Estimates, from a fitted model

Columns: ML-estimated ΔH_f [eV/at.]; ML-estimated Debye temperature [K]; ML-estimated modulus of rigidity [gigapascals]
CaSeC3 = -0.45, 340, 30
Hf5In3 = -0.30, 230, 51
Al2Ni6Tm3 (Im-3m, no. 229) = -0.57, 330, 58
Eu2S7Sn2 = -1.3, 250, 25
Ni0.0276Cu0.8924S = -0.27, 290, 24
Pb3AlS = -0.27, 120, 13
Mn7Sm3 = -0.09, 260, 33
Eu(RbO)3 = -2.1, 210, 15
CsMn2Br8Cl = -1.1, 120, 5.7
Ca2Ho3PBr10 = -2.1, 170, 12
Mg3Fe20B6 = -0.13, 500, 80
BaSn2O5 = -2.3, 410, 61
K2PbCl4 (potassium tetrachloroplumbate(II)) = -1.8, 170, 9
SnGeO3 = -1.7, 320, 31
Na2ReCl6 = -1.4, 180, 7.8
BaCr0.1V0.9O2.9 = -2.9, 410, 57